Machine-learning estimates, not calculations

P-3m1 CaMg2Bi2(10-11) on P-3m1 SrMg2Bi2(10-11)
functional: ML-predicted r2SCAN+rVV10
W$_{sep}$: 1 J/m²

Fm-3m K2PtCl6(111) on P-3m1 MgO2H2(0001)
functional: ML-predicted r2SCAN+rVV10
W$_{sep}$: 0.4 J/m²

BaHfN$_2$(001) covered by Ag(111)
functional: ML-predicted r2SCAN+rVV10
remark: this method failed a lab check: work of separation
W$_{sep}$: 0.8 J/m²

ferroelectric orthorhombic HfO$_2$(100) covered by HfH$_2$(101)
functional: ML-predicted r2SCAN+rVV10
remark: this method failed a lab check: work of separation
W$_{sep}$: 1.7 J/m²

LaTaO$_4$(001) covered by BaZnF$_4$(110)
functional: ML-predicted r2SCAN+rVV10
W$_{sep}$: 1.8 J/m²

LaRhO$_3$(001) covered by RbLuO$_2$(10$\bar{1}$4)
functional: ML-predicted r2SCAN+rVV10
W$_{sep}$: 0.9 J/m²

Pnma TiB(001) on P63/mmc Lu(0001)
functional: ML-predicted r2SCAN+rVV10
W$_{sep}$: 4.1 J/m²

AgInSe$_2$(101) covered by Pd$_2$B(110)
functional: ML-predicted r2SCAN+rVV10
remark: this method failed a lab check: work of separation
W$_{sep}$: 1.3 J/m²